# Surrogate-model predictions for real and hypothetical materials

Compound	Theory	Remark	Electron barrier [eV]
single-layer SnS2/TiS2 interface	ML-r2SCAN+rVV10 with HSE06 band edges	this method failed a lab check	0.9
single-layer WSSe (Se side down)/graphite interface	ML-r2SCAN+rVV10 with HSE06 band edges	this method failed a lab check	1.2
single-layer MoS2/AuAl2(111) interface	ML-r2SCAN+rVV10 with HSE06 band edges	this method failed a lab check	0.5
single-layer PdS2/ZrSiS interface	ML-r2SCAN+rVV10 with HSE06 band edges	this method failed a lab check	0.8
single-layer BiOI/Os(10-10) interface	ML-r2SCAN+rVV10 with HSE06 band edges	this method failed a lab check	-0.4
single-layer Sb2Te3/Zr(0001) interface	ML-r2SCAN+rVV10 with HSE06 band edges	this method failed a lab check	-0.1
monolayer α-In2Se3 (tetrahedral In down) on IrTe2	ML-r2SCAN+rVV10 with HSE06 band edges	this method failed a lab check	1.0
monolayer BiOI on NiSi2(111)	ML-r2SCAN+rVV10 with HSE06 band edges	this method failed a lab check	-0.2
single-layer PtSe2/In(001) interface	ML-r2SCAN+rVV10 with HSE06 band edges	this method failed a lab check	0.7
single-layer BiOBr/TiC(100) interface	ML-r2SCAN+rVV10 with HSE06 band edges	this method failed a lab check	-0.2
single-layer MoS2/WSi2(110) interface	ML-r2SCAN+rVV10 with HSE06 band edges	this method failed a lab check	0.5
single-layer InSe/IrO2(110) interface	ML-r2SCAN+rVV10 with HSE06 band edges	this method failed a lab check	1.0
single-layer WSe2/ZrSiS interface	ML-r2SCAN+rVV10 with HSE06 band edges	this method failed a lab check	1.4
single-layer InSe/RhTe2 interface	ML-r2SCAN+rVV10 with HSE06 band edges	this method failed a lab check	0.9
single-layer WSSe (Se side down)/Os(0001) interface	ML-r2SCAN+rVV10 with HSE06 band edges	this method failed a lab check	1.0
monolayer phosphorene on Re(0001)	ML-r2SCAN+rVV10 with HSE06 band edges	this method failed a lab check	0.5
single-layer ZrSe2/In(001) interface	ML-r2SCAN+rVV10 with HSE06 band edges	this method failed a lab check	0.2
single-layer MoSe2/ZrSiS interface	ML-r2SCAN+rVV10 with HSE06 band edges	this method failed a lab check	1.1
single-layer PbI2/TaSe2 interface	ML-r2SCAN+rVV10 with HSE06 band edges	this method failed a lab check	1.4
monolayer MoSSe (Se side down) on Sn(100)	ML-r2SCAN+rVV10 with HSE06 band edges	this method failed a lab check	0.8
single-layer Bi2Te3/graphite interface	ML-r2SCAN+rVV10 with HSE06 band edges	this method failed a lab check	-0.4
single-layer PtTe2/Mo(110) interface	ML-r2SCAN+rVV10 with HSE06 band edges	this method failed a lab check	1.0
single-layer GaS/VSe2 interface	ML-r2SCAN+rVV10 with HSE06 band edges	this method failed a lab check	1.6
monolayer GeSe on Os(10-10)	ML-r2SCAN+rVV10 with HSE06 band edges	this method failed a lab check	0.8
single-layer SnO/Ti3C2Cl2 interface	ML-r2SCAN+rVV10 with HSE06 band edges	this method failed a lab check	2.5
single-layer WSSe (Se side down)/Ni(100) interface	ML-r2SCAN+rVV10 with HSE06 band edges	this method failed a lab check	1.0
monolayer h-BN on Ca2N	ML-r2SCAN+rVV10 with HSE06 band edges	this method failed a lab check	1.9
single-layer HfS2/In(001) interface	ML-r2SCAN+rVV10 with HSE06 band edges	this method failed a lab check	0.3
single-layer Bi2Se3/Mg(0001) interface	ML-r2SCAN+rVV10 with HSE06 band edges	this method failed a lab check	-0.9
monolayer ZrS2 on Ta2Se	ML-r2SCAN+rVV10 with HSE06 band edges	this method failed a lab check	0.3
single-layer GaTe/PtTe2 interface	ML-r2SCAN+rVV10 with HSE06 band edges	this method failed a lab check	0.8